Estimated by a model fitted to DFT

Q: What does surrogate r2SCAN+rVV10 give for an AuSn(10-11)/iron platinum (001) stack?
A: The work of separation is 3.35 J/m2.

Q: What does surrogate r2SCAN+rVV10 give for P-3m1 TiSe2(0001) on P63/mcm Hf5Ge3(10-11)?
A: The work of separation is 2.01 J/m2.